LaZr11 [P6/mmm] by ML-r²SCAN -> min. plasma freq. 2.36 eV
RaGeLa2Pt [P4/mmm, no. 123] by ML-r²SCAN -> min. plasma freq. 2.30 eV
YMnAu [P21/m, no. 11] by ML-r²SCAN -> min. plasma freq. 1.80 eV
ZnPa4H10 [I4/m, no. 87] by ML-r²SCAN -> min. plasma freq. 1.73 eV
SmGaGe [P63/mmc, no. 194] by ML-r²SCAN -> min. plasma freq. 2.40 eV
La8Er4ZrTa3Ti2In3 [Pmmn] by ML-r²SCAN -> min. plasma freq. 1.43 eV
Rh2BeBi [P21/c, no. 14] by ML-r²SCAN -> min. plasma freq. 2.48 eV
La12Ni2Bi3Pt [P-3m1, no. 164] by ML-r²SCAN -> min. plasma freq. 1.78 eV
NaZrGa [Cmcm, no. 63] by ML-r²SCAN -> min. plasma freq. 1.05 eV
SbLaTaO6 [P42nm, no. 102] by ML-r²SCAN -> min. plasma freq. 0.47 eV
Ba5Mg18Si13 [P-62m, no. 189] by ML-r²SCAN -> min. plasma freq. 0.31 eV
Y6Sn12Te4As8C3 [I-42m, no. 121] by ML-r2SCAN+rVV10 -> min. plasma freq. 0.62 eV
Sc4MgZn [P4/mmm, no. 123] by ML-r²SCAN -> min. plasma freq. 1.63 eV
CuZn2As [Pnma, no. 62] by ML-r²SCAN -> min. plasma freq. 1.85 eV
CaGa2Cu3 [P63/mmc, no. 194] by ML-r²SCAN -> min. plasma freq. 4.12 eV
Ba2Ga2SiGeP [C2/m] by ML-r²SCAN -> min. plasma freq. 1.32 eV
V3In3Fe4Sn2 [Imm2, no. 44] by ML-r²SCAN -> min. plasma freq. 1.28 eV
Nb4WFe [P4/mmm, no. 123] by ML-r²SCAN -> min. plasma freq. 3.70 eV
Zn3Al [Immm] by ML-r²SCAN -> min. plasma freq. 9.19 eV
Mg5HfIr6 [Immm, no. 71] by ML-r²SCAN -> min. plasma freq. 5.91 eV
Mg5Pd2 [P-6m2, no. 187] by ML-r²SCAN -> min. plasma freq. 5.70 eV
LiPdAl5 [P4/mmm, no. 123] by ML-r²SCAN -> min. plasma freq. 5.42 eV
La2Pd4BiSi3 [P-4m2, no. 115] by ML-r²SCAN -> min. plasma freq. 3.08 eV
Ba2La3YMn4Ir2 [C2/m, no. 12] by ML-r²SCAN -> min. plasma freq. 1.15 eV